Output of a DFT surrogate for possibly hypothetical materials:

Calculations on the (210) Ba2V4Sn2As8Se3 surface [Pnma] with ML-r2SCAN+rVV10 yield a valence band maximum below the vacuum level of 4.40 eV.